These calculated values have been blurred a little, so none is exact

approximate HSE06 predicts that N on O's site next to Y on Zr's site in HfZrO4 [Pc] (an ordered alloy) has an ε(+3/+2) − Ev of 1.13 eV.

approximate HSE06 gives Sn on Ga's site next to interstitial H in beta-Ga2O3 [C2/m] an ε(+2/0) − Ev of 4.11 eV.

approximate HSE06 gives the (Ta_Hf–Si_Hf) defect complex in polar orthorhombic hafnium dioxide [Pca2_1] an ε(-1/-2) − Ev of 5.43 eV.